Read every value below as a machine-learned estimate of what the stated method would give, not as a calculation or measurement. Some random noise has been added.

Question: For N replacing O paired with a Pt interstitial in alpha-quartz silica (P3_221), what is the pair binding energy (positive if bound) for neutral pair from neutral constituents in ML-HSE06? Answer: 5.2 eV.
Going by ML-HSE06, the binding energy E_b for neutral pair from neutral constituents (> 0 is attractive) for a zirconium interstitial defect neighboring a zinc dopant on a calcium site in fluorite CaF2 should be 2.1 eV.
Evaluating the complex binding energy for neutral defects (energy cost of separating the pair) for Cr on Si's site next to interstitial vanadium in ZrSiO4 (I41/amd) with ML-HSE06 gives about 4.8 eV.
With the ML-HSE06 functional, the Eb (isolated defects minus complex) for neutral defects for the V_Al-Mo_Al complex in zincblende aluminum arsenide works out to 0.94 eV.
Going by ML-HSE06, the E_bind (neutral pair from neutral constituents, > 0 is attractive) for the complex formed by an interstitial iron atom and indium-site nickel (Fe_i–Ni_In) in CuAu-type In0.5Ga0.5As (alloy in an ordered configuration) should be about 1.48 eV.
